Machine-learning estimates for real and hypothetical materials (not simulated directly)

| Crystal | Symmetry | Functional | Result |
|---|---|---|---|
| strontium indium aluminum oxide (Sr₂InAlO₅) | Pbcm, #57 | ML-HSE06 | RI 1.83 |
| CsCaCuAtBr₃ | Pc, #7 | ML-r2SCAN | F_vib(200 K) -29.1 meV atom⁻¹ |